Ti2Zr3C4(101) (space group #12)
functional: ML-DFT-r2SCAN
WF: 3.56 eV